Compound & Method & Remark & Formation energy E$_f$ [eV/atom] \\
\hline
glassy HfYLaO$_x$ (Hf:Y:La = 62:31:7) & ML-r2SCAN+rVV10 & a learned potential made the glass & -3.77 \\